Compound & Method & Remark & Conduction offset (film less substrate) [eV] \\
\hline
P63/mmc MoS2(0001) on F-43m TmNiSb(110) & ML-r2SCAN+rVV10 with HSE06 band edges & 4f levels left out & 0.25 \\
zinc-blende AlSb (110)/cubic LaP (100) junction & ML-r2SCAN+rVV10 with HSE06 band edges & - & 1.52 \\
Fm-3m HfO2(111) on R-3m RbSmSe2(10-14) & ML-r2SCAN+rVV10 with HSE06 band edges & 4f levels left out & 0.59 \\
Fm-3m AgCl(110) on P3121 GeO2(10-10) & ML-r2SCAN+rVV10 with HSE06 band edges & - & -0.67 \\
hexagonal LaSeF (0001)/hexagonal MoSe$_2$ (0001) junction, coincidence cell 2 & ML-r2SCAN+rVV10 with HSE06 band edges & - & 1.42 \\
C2/m Gd3BiO3(100) on I4/mmm Bi2O2Te(101) & ML-r2SCAN+rVV10 with HSE06 band edges & 4f levels left out & 1.79 \\
monoclinic HfO$_2$ (11-1)/hexagonal K$_3$P (0001) junction & ML-r2SCAN+rVV10 with HSE06 band edges & - & 0.35 \\
InSe (0001) [P6$_3$/mmc]/cubic AlP (110) junction & ML-r2SCAN+rVV10 with HSE06 band edges & - & -0.61 \\